formula	symmetry	method	remark	predicted bandgap [eV]
Bi4WTeO12	P21	ML-HSE06	-	3.29
ZnNbF6	P21/c	ML-HSE06	-	2.47
K2Sc2NpTe6	C2/m	ML-HSE06	-	1.51
LuVBi2	C2/m	ML-HSE06	-	0.00
RbKZnPb	P-1	ML-HSE06	-	0.46
SiBCP	R3m	ML-evGW0	-	1.83
KTi2SbO6	P-3	ML-DD-RSH-CAM with spin-orbit coupling	-	5.10
GeSiS3	C2/m	ML-DD-r2SCANH with spin-orbit coupling	-	2.62
MgPb2W4O15	R3c	ML-HSE06	-	4.60
AgRuF7	P21/c	ML-HSE06	-	2.18
SrThN2	P63/mmc	ML-DD-RSH-CAM with spin-orbit coupling	-	2.08
Rb2Pb(CO3)2	R-3m	ML-HSE06	-	4.68
LiBeP	Pnma	ML-G0W0 with spin-orbit coupling	-	2.11
BaN2O3(OCl)2	P2/c	ML-HSE06	-	4.26
Mg(CN)2	P-43m	ML-HSE06	-	7.19
CuZn4V2O10	P1	ML-HSE06	-	3.32
Cr3In2Ga2Mo3O24	Cc	ML-HSE06	-	3.64
Hf2Th5Zr3O20	Imma	ML-HSE06	-	5.32
ZnSi5H8I2Cl4	I-4	ML-HSE06	-	4.14
YInGeS4	P21	ML-HSE06	-	2.11
NaInO	Cmcm	ML-HSE06	-	0.00
Tb3CoGaS7	P21	ML-HSE06	4f levels left out	2.46
Ag4HgO3	P-1	ML-HSE06	-	1.22
Ca16Mg7WBi16	P1	ML-HSE06	-	0.57
Tl2ThSnS4	P2/m	an ML model of an optimally tuned hybrid with spin-orbit coupling	-	1.44
Li2FeAs4O12	Pnna	ML-HSE06	-	2.27
SbC2N2H5F6	P21/c	ML-HSE06	-	6.83
Cs4Li3CaSbTe3	P4/nmm	ML-HSE06+D3	-	2.08
Na3La3SnS8	R-3m	ML-HSE06	-	1.78
KLiPbSe2	R3m	ML-HSE06	-	2.06
CdGaTiS4	Imma	ML-HSE06	-	1.30
KIn3Sb4Te5	P21	ML-HSE06	-	1.13